Output of a DFT surrogate for known or invented materials (not simulated directly).

ML-r²SCAN gives ZnMg11 in I41/amd an interband ε2 (1.5 eV) of 26.6.
ML-r²SCAN gives non-crystalline B0.46W0.41Si0.08Ta0.05 (remark: a learned potential made the glass) a mean coordination of 10.6.
ML-r²SCAN predicts that a neutral Ba vacancy in BaNi13 in Fm-3c (Ba-rich) has a unrelaxed formation energy of 3.69 eV.
ML-r²SCAN+rVV10 shifted to the HSE06 gap gives Sc3InTe3Se3 in C2/m a refractive index at long wavelengths of 3.20.
ML-r²SCAN gives VGa3 in I4/mmm an interband ε2 (1.25 eV) of 17.0.
ML-r²SCAN gives Zn3Si9Os4S3 in P1 (calculated at 300 K) a lattice thermal diffusivity of 4.4 mm²/s.
ML-r²SCAN gives half-Heusler lithium magnesium nitride an electronic polarisability of 3.82 Å³ per formula unit.
ML-r²SCAN predicts that Pd2Si in Fmmm has an interband ε2 (2 eV) of 18.3.
ML-r²SCAN gives Na3C20 in Cmmm a vibrational free energy (1000 K) of -34 meV/atom.
ML-r²SCAN predicts that La2NSeF in I-4m2 has a vibrational free energy (298 K) of -13 meV/atom.
ML-r²SCAN+rVV10 predicts that non-crystalline SiHfOx (Si:Hf = 80:20) (remark: a learned potential made the glass) has a mean bond length of 1.726 Å.
ML-r²SCAN+rVV10 and r²SCAN predicts that MgCdGeSe4 in I-4 has a size of hydrostatic d of 0.03 pC/N.
ML-r²SCAN+U and HSE06 predicts that Tl2UF7 in C2/c has an electronic polarisability of 16.5 Å³ per formula unit.
ML-r²SCAN+rVV10 predicts that MgCoSnO4 in C2/m has a density of 5.53 g/cm³.
ML-r²SCAN gives La2Pd5Cu2Tl in P4/mbm a volume of 18.6 Å³ per atom.
ML-r²SCAN predicts that AgTa2Pd in P4/mmm has a resistivity times mean free path along worst axis of 13.0 ×10⁻¹⁶ Ω m².
ML-r²SCAN+rVV10 gives AuZr2Te4 in C2/m a reflectance (633 nm) of 39.4 %.
ML-r²SCAN+U predicts that MgCd2(AsO4)2 in R-3 has an elastic constant (C12) of 83 GPa.
ML-r²SCAN gives Cs2Li2MgSb2 in R-3m a r2SCAN gap without the coupling of 1.31 eV.
ML-r²SCAN gives Ca2InNbO6 in P-6m2 (at 300 K) a heat capacity weighted anharmonic linewidth percent of frequency of 4.85.
ML-r²SCAN+rVV10 gives Ca6Sb3As in P21/c an elastic constant (C12) of 27 GPa.
ML-r²SCAN gives Y3Pt4Zn2 in C2/m a mean interband ε2 from 800 to 2500 nm of 38.1.
ML-r²SCAN gives Mn3InP3 in C2221 a largest atomic moment of 3.73 μB.
ML-HSE06+D3 gives RbNiBiS3 in P63/mmc an estimated least direct gap of 2.17 eV.